Surrogate-model predictions

formula  symmetry  system  method  remark  result
monoclinic zirconium dioxide  P21/c  palladium interstitial migration, +3 charge state  surrogate r²SCAN  -  migration barrier 3.3 eV
low quartz (silica)  -  pair made of an arsenic-on-silicon substitution and a strontium-on-silicon substitution (AsSi–SrSi)  ML-predicted HSE06  -  pair binding energy (As_Si^{+} + Sr_Si^{2-} -> (As_Si–Sr_Si)^{-}, positive means attraction) 2.54 eV
4H-silicon carbide  P63mc  pair made of a vacant silicon site and sodium in an interstitial position (Va_Si–Na_i)  surrogate HSE06  shallow levels aren't counted  ε(+/0) − Ev 0.35 eV
rutile germania  P42/mnm  pair made of a zirconium-on-germanium substitution and copper in an interstitial position (Zr_Ge–Cu_i)  estimated HSE06  shallow levels aren't counted  ε(+/0) − Ev 3.67 eV
α-aluminum oxide  -  pair made of a lanthanum-on-aluminum substitution and a tin-on-aluminum substitution (LaAl–SnAl)  ML-estimated HSE06  -  pair binding energy (La_Al^{+} + Sn_Al^{+} -> (La_Al–Sn_Al)^{2+}, positive means attraction) -0.07 eV
β-silicon nitride  P63/m  vanadium interstitial migration, +1 charge state  ML-estimated HSE06  -  migration barrier 0.62 eV
rutile titanium dioxide  P42/mnm  pair made of a carbon-on-titanium substitution and a niobium-on-titanium substitution (CTi–NbTi)  ML-estimated HSE06  -  pair binding energy (C_Ti^{2-} + Nb_Ti^{+} -> (C_Ti–Nb_Ti)^{-}, positive means attraction) 0.29 eV
LiTaO3  R3c  W migration by the interstitial mechanism, rhombohedral, charge +2  surrogate r²SCAN  -  migration barrier 2.3 eV
zinc-blende AlAs  F-43m  Ta on Al's site next to interstitial Be  ML-HSE06  -  pair binding energy (neutral defects, positive means attraction) 0.59 eV
beta-gallium(III) oxide  C2/m  pair made of an indium-on-gallium substitution and fluorine in an interstitial position (In_Ga–F_i)  surrogate HSE06  -  pair binding energy (neutral defects, positive means attraction) 0.13 eV
silicon  -  pair made of copper in an interstitial position and potassium in an interstitial position (Cu_i–K_i)  surrogate HSE06  -  pair binding energy (Fermi energy at mid-gap, positive means attraction) -0.2 eV
HfO2  Pca21  As on Hf's site next to F on O's site  ML-estimated HSE06  -  pair binding energy (Fermi level at the host's own trapped hole's level, positive means attraction) 0.16 eV
IGZO  P2/m  pair made of a rhenium-on-gallium substitution and vanadium in an interstitial position, ordered mixed crystal  surrogate HSE06  -  pair binding energy (Re_Ga^{0} + vanadium_i^{+} -> (Re_Ga–vanadium_i)^{+}, positive means attraction) 0.98 eV
cubic diamond (carbon)  -  pair made of an oxygen substitutional and a selenium substitutional (OC–SeC)  ML-estimated HSE06  -  pair binding energy (Fermi energy at the conduction band edge, positive means attraction) 5.29 eV
aluminum nitride  -  pair made of a beryllium-on-aluminum substitution and a sodium-on-aluminum substitution (BeAl–NaAl)  surrogate HSE06  shallow levels aren't counted  ε(2-/3-) − Ev 2.73 eV
h-BN  P63/mmc  Zr on B's site next to a vacancy of B  ML-estimated HSE06  shallow levels aren't counted  ε(0/-) − Ev 2.98 eV
zinc-blende GaAs  F-43m  Sc on Ga's site next to Si on As's site  ML-HSE06  -  pair binding energy (neutral defects, positive means attraction) 0.04 eV
gallium nitride  -  pair made of a sodium-on-gallium substitution and a vacant gallium site (NaGa–VGa)  estimated HSE06  -  pair binding energy (Na_Ga^{-} + Va_Ga^{+} -> (Na_Ga–Va_Ga)^{0}, positive means attraction) 2.34 eV
2H-tungsten disulfide  P63/mmc  pair made of a boron-on-tungsten substitution and a tantalum-on-tungsten substitution (BW–TaW)  ML-predicted HSE06  shallow levels aren't counted  ε(-/2-) − Ev 0.76 eV
cadmium telluride  -  vacancy-assisted diffusion of substitutional selenium on tellurium sites, +2 charge state  ML-r²SCAN  -  migration barrier 1.22 eV
ordered Hf0.5Zr0.5O2  Pc  pair made of a cadmium-on-zirconium substitution and a titanium-on-zirconium substitution (CdZr–TiZr), ordered mixed crystal  estimated HSE06  -  pair binding energy (Cd_Zr^{2-} + Ti_Zr^{-} -> (Cd_Zr–Ti_Zr)^{3-}, positive means attraction) -0.15 eV
zircon-type ZrSiO4  -  pair made of an indium-on-silicon substitution and a niobium-on-zirconium substitution (InSi–NbZr)  ML-HSE06  shallow levels aren't counted  ε(-/2-) − Ev 5.9 eV